Surrogate-model predictions

hexagonal WS₂ (0001) with a tetragonal CoGa₃ (001) overlayer
functional: surrogate r²SCAN+rVV10
remark: this method failed a lab check: work of separation
W_sep: 0.76 J m⁻²

Pm-3m LaPd3(110) on P4/nmm LaOF(100)
functional: surrogate r²SCAN+rVV10
remark: this method failed a lab check: work of separation
W_sep: 1.7 J m⁻²

CoAl (110)–N-terminated ε-Fe2N-type Ta₂N (−12−11) interface
functional: surrogate r²SCAN+rVV10
remark: this method has passed no lab check, and failed one on pairs that react
W_sep: 3.6 J m⁻²

Y (0001)–scheelite-type BaWO₄ (101) interface
functional: surrogate r²SCAN+rVV10
remark: this method failed a lab check: a work of adhesion's change between two substrates
W_sep: 0.99 J m⁻²

I41md NbP(103) on P-3m1 CaMg2As2(0001)
functional: surrogate r²SCAN+rVV10
remark: this method failed a lab check: work of separation
W_sep: 1.18 J m⁻²

tetragonal HfSiS (001) with a hexagonal Nb₃S₄ (10-10) overlayer
functional: surrogate r²SCAN+rVV10
W_sep: 1.06 J m⁻²

hexagonal Hf₅Ge₃ (0001) with a tetragonal CoPt (101) overlayer
functional: surrogate r²SCAN+rVV10
W_sep: 3.57 J m⁻²

β-Mo₂N (100) with a tetragonal Sn (101) overlayer
functional: surrogate r²SCAN+rVV10
W_sep: 2.12 J m⁻²